Estimates, from a fitted model

Importantly, the ML-estimated heat of formation of K3Bi2Br9 is -1.19 eV/atom. Importantly, the ML-estimated heat of formation of CsBi is -0.47 eV/atom. Importantly, the ML-estimated heat of formation of IrNi is -0.02 eV/atom. Importantly, the ML-estimated heat of formation of Mo7C3 is -0.02 eV/atom. Importantly, the ML-estimated heat of formation of C2O is -0.25 eV/atom. Importantly, the ML-estimated heat of formation of CsP3 is -0.51 eV/atom. Importantly, the ML-estimated heat of formation of Cs2KScCl6 is -2.44 eV/atom. Importantly, the ML-estimated heat of formation of Cu3P2 is -0.14 eV/atom.